Formula, Space group, System, Theory, Heat-capacity-weighted mean anharmonic linewidth relative to frequency (%)
Sr2HfGaO5, Ima2, 300 K, ML-r2SCAN+U, 3.6
Mn4Cu4Te3SeS12O4, Imma, 300 K, ML-r2SCAN, 3.8